According to ML-r2SCAN with HSE06's shift, amorphous Ag88Al12 oxide (remark: a learned potential made the glass; this method failed a lab check) has an estimated Tauc gap of 1.9 eV.

At the ML-r2SCAN+rVV10 with HSE06 band edges level, a Pd_Bi center in Bi2Se2S (R3m, #160) (in the growth that favours it most) (remark: further charges may be stable) shows a formation energy with Fermi level in mid gap of 1.0 eV.